Machine-learning estimates, not calculations

At the ML-predicted r²SCAN+rVV10 level, Y(0001) in contact with Si3N4(10−10) (β-silicon nitride structure) (remark: this method failed its lab check) shows a work of separation of 3.01 J m-2.
According to ML-predicted r²SCAN+rVV10, TaNi2(112) on BP(110) (remark: this method failed a lab check: work of separation) has a work of separation of 3.45 J m-2.
According to ML-predicted r²SCAN+rVV10, YPt2(110) on NbSi2(10-10) has a work of separation of 4.11 J m-2.
At the ML-predicted r²SCAN+rVV10 level, I41/amd Sn(100) on Fd-3m Ge(100) (remark: this method failed a lab check: work of separation) shows a work of separation of 1.24 J m-2.
At the ML-predicted r²SCAN+rVV10 level, NdTe(100) on YH2(111) shows a work of separation of 0.91 J m-2.
At the ML-predicted r²SCAN+rVV10 level, ferroelectric orthorhombic ZrO2(100) on Cs2ZrCl6(100) shows a work of separation of 0.27 J m-2.
According to ML-predicted r²SCAN+rVV10, La4Ti3O12(01-12) on KBr(100) has a work of separation of 0.56 J m-2.
According to ML-predicted r²SCAN+rVV10, Cu3Au(111) in contact with LiTaO3(11−20) (lithium niobate type) (remark: this method failed a lab check: a work of adhesion's change between two substrates) has a work of separation of 0.93 J m-2.
At the ML-predicted r²SCAN+rVV10 level, BaSnO3(110) on BiInO3(010) shows a work of separation of 2.55 J m-2.
At the ML-predicted r²SCAN+rVV10 level, V6C5(0001) on Cr3C(010) shows a work of separation of 6.74 J m-2.
According to ML-predicted r²SCAN+rVV10, Pm-3m TbZn(110) on Pm-3m TlBr(110) (remark: this method failed a lab check: work of separation) has a work of separation of 1.24 J m-2.
According to ML-predicted r²SCAN+rVV10, Pm-3m Pd3Sn(100) on P4/nmm HfSiS(001) has a work of separation of 1.72 J m-2.
At the ML-predicted r²SCAN+rVV10 level, Hf2Si(211) on monoclinic Ga2O3(100) (remark: this method failed a lab check: work of separation) shows a work of separation of 1.58 J m-2.
At the ML-predicted r²SCAN+rVV10 level, AcH2(110) on TiS3(001) (remark: this method failed a lab check: work of separation) shows a work of separation of 1.77 J m-2.
At the ML-predicted r²SCAN+rVV10 level, ScSe(100) on CuSe2(101) shows a work of separation of 1.92 J m-2.
According to ML-predicted r²SCAN+rVV10, NiAl(110) in contact with Cu2O(111) (cuprite type) (remark: this method failed a lab check: a work of adhesion's change between two substrates) has a work of separation of 2.19 J m-2.
According to ML-predicted r²SCAN+rVV10, Al(111) in contact with MoC(10−10) (tungsten carbide type) (remark: this method has passed no lab check, and failed one on pairs that react) has a work of separation of 3.37 J m-2.
At the ML-predicted r²SCAN+rVV10 level, P-3m1 BaMg2Bi2(0001) on P-3m1 HfSe2(0001) shows a work of separation of 0.38 J m-2.
According to ML-predicted r²SCAN+rVV10, LaNi2(110) on LaRh2(110) has a work of separation of 3.71 J m-2.
According to ML-predicted r²SCAN+rVV10, Im-3m Mo(110) on Pbam Bi2Al4O9(010) (remark: this method failed a lab check: work of separation) has a work of separation of 1.57 J m-2.
According to ML-predicted r²SCAN+rVV10, SrNbO3(100) on Pt(100) has a work of separation of 3.76 J m-2.
According to ML-predicted r²SCAN+rVV10, WSi2(001) on YNi2(111) has a work of separation of 3.57 J m-2.
According to ML-predicted r²SCAN+rVV10, Pnma FeB(110) on Cmcm NiB(110) has a work of separation of 4.33 J m-2.
At the ML-predicted r²SCAN+rVV10 level, Y3Ge4(001) on Si(110) (remark: this method failed a lab check: work of separation) shows a work of separation of 1.88 J m-2.
At the ML-predicted r²SCAN+rVV10 level, FeB(210) on LuS(100) shows a work of separation of 2.05 J m-2.
At the ML-predicted r²SCAN+rVV10 level, IrSi(101) on AsS2(100) (remark: this method failed a lab check: work of separation) shows a work of separation of 1.55 J m-2.
At the ML-predicted r²SCAN+rVV10 level, Pm-3m YAg(111) on Fddd Ag2SO4(001) (remark: this method failed a lab check: work of separation) shows a work of separation of 2.58 J m-2.
At the ML-predicted r²SCAN+rVV10 level, CaAg(001) on MgS(100) (remark: this method failed a lab check: work of separation) shows a work of separation of 0.77 J m-2.
According to ML-predicted r²SCAN+rVV10, YRh2(100) on Y2C(10-14) has a work of separation of 2.96 J m-2.
At the ML-predicted r²SCAN+rVV10 level, Mg(10-10) on cubic TaN(100) shows a work of separation of 1.52 J m-2.
According to ML-predicted r²SCAN+rVV10, VIr3(111) on Si2N2O(110) (remark: this method failed a lab check: work of separation) has a work of separation of 2.61 J m-2.
According to ML-predicted r²SCAN+rVV10, P-3m1 Ta2C(0001) on P-3m1 MgAl2C2(0001) (remark: this method failed a lab check: work of separation) has a work of separation of 2.77 J m-2.